# Approximate values from a learned model for materials that may not exist (not simulated directly)

At the ML-DFT-r2SCAN level, a neutral vacancy on the O sublattice (V$_\text{O}$) in Na$_{2}$GdYO$_{4}$ (I-4m2) (O-rich conditions) shows a formation energy E$_{f}$ of 7.01 eV. At the ML-DFT-r2SCAN level, a neutral V vacancy in VCo2 (Fd-3m) (V-rich) shows a formation energy E$_{f}$ of 2.25 eV. According to ML-DFT-r2SCAN, a neutral vacancy on the Be sublattice (V$_\text{Be}$) in RuBe$_{2}$H$_{6}$ (C2/m) (Be-rich conditions) has a formation energy E$_{f}$ of 1.34 eV. At the ML-DFT-r2SCAN level, a neutral vacancy on the Ta sublattice (V$_\text{Ta}$) in TaPdGa (I4mm) (Ta-rich conditions) shows a formation energy E$_{f}$ of 1.75 eV. According to ML-r²SCAN+rVV10, a neutral vacancy on the Si sublattice (V$_\text{Si}$) in Cs$_{3}$AgSi$_{4}$ (Pmmn) (Si-rich conditions) has a formation energy E$_{f}$ of 1.55 eV. According to ML-DFT-r2SCAN, a neutral vacancy on the N sublattice (V$_\text{N}$) in CdCu$_{39}$N$_{40}$ (I-4) (N-rich conditions) has a formation energy E$_{f}$ of -0.49 eV. According to ML-DFT-r2SCAN, a neutral vacancy on the Pd sublattice (V$_\text{Pd}$) in PdZnIn (Cmcm) (Pd-rich conditions) has a formation energy E$_{f}$ of 1.47 eV. According to ML-DFT-r2SCAN, a neutral vacancy on the O sublattice (V$_\text{O}$) in LiMn$_{2}$FeNi$_{3}$SnO$_{9}$ (P4bm) (O-rich conditions) has a formation energy E$_{f}$ of 3.86 eV. At the ML-DFT-r2SCAN level, a neutral vacancy on the Mn sublattice (V$_\text{Mn}$) in Mn$_{2}$Ag (I4/mmm) (Mn-rich conditions) shows a formation energy E$_{f}$ of 1.39 eV. According to ML-DFT-r2SCAN, a neutral O vacancy in Zr2ON2 (P1) (O-rich) has a formation energy E$_{f}$ of 6.07 eV. At the ML-DFT-r2SCAN level, a neutral W vacancy in WCo2As (P21/c) (W-rich) shows a formation energy E$_{f}$ of 0.87 eV. According to ML-DFT-r2SCAN, a neutral vacancy on the Y sublattice (V$_\text{Y}$) in Y$_{3}$TaO$_{7}$ (Cmcm) (Y-rich conditions) has a formation energy E$_{f}$ of 12.94 eV.